Estimates, from a fitted model

For each compound: ML-estimated formation enthalpy [eV/atom]; ML-estimated total thermal conductivity [W m⁻¹ K⁻¹]
Dy3Be2Br13: -1.83 0.67
NaCu2Te2 (space group I4/mmm): -0.41 8.1
CoH2NO5: -0.76 1.96
ZnH8MoO8 (space group P2_1/c, #14): -1.29 1.25
Ag2CsF3: -1.68 0.471
Pr2I2O: -2.26 3.02
YCuPd: -0.59 30.7
Na2Gd2I2O9: -2.00 1.20
K2CdBr4: -1.66 0.76
YRhO3: -2.50 5.5
Ge3Ag2O7: -1.49 3.12
Na9Sc2TaF20: -3.46 1.77
MoH4SO4: -1.15 1.70
Al4Mo: -0.26 8.2
La2SmAl: -0.27 7.8
Na6B4O9: -2.46 2.63
Cs2Li6Ce2S7: -1.81 1.33
MgCoGeP3: -0.42 3.65
SrMgC2O6: -2.43 3.14
MnNb2Cu: -0.04 16.9
CoF4: -1.63 2.67
HoHSeO5: -1.97 1.85
YRu (space group Pm-3m, #221): -0.36 72
RbSrN: -0.33 1.88